Calculated results with some random noise added

We ran approximate HSE06 hybrid DFT on Si on C's site next to interstitial C in 4H-SiC [P63mc] (remark: Si_C–C_i(+4) has rearranged away from the named sites; Si_C–C_i(+4) may not be converged; Si_C–C_i(+2) has rearranged away from the named sites) and found that its E(4+/2+) - E<sub>VBM</sub> is 1.41 eV.

We ran approximate HSE06 hybrid DFT on a Si-on-Hf substitution (Si<sub>Hf</sub>) in m-HfO<sub>2</sub> and found that its E(+/0) - E<sub>VBM</sub> is 0.83 eV.

We ran approximate HSE06 hybrid DFT on a Ga–Ga defect pair (Ga<sub>Hf</sub>–Ga<sub>Hf</sub>) in ordered Hf<sub>0.5</sub>Zr<sub>0.5</sub>O<sub>2</sub> [#7] (atomically ordered alloy) (remark: the host may rearrange around Ga_Hf–Ga_Hf(+1); a lower state of Ga_Hf–Ga_Hf(+1) may be missing; the host may rearrange around Ga_Hf–Ga_Hf(0)) and found that its E(+/0) - E<sub>VBM</sub> is 0.71 eV.

When a Zn–Cd defect pair (Zn<sub>Ga</sub>–Cd<sub>Ga</sub>) in GaN is calculated with approximate HSE06 hybrid DFT, the E(0/-) - E<sub>VBM</sub> is 0.31 eV.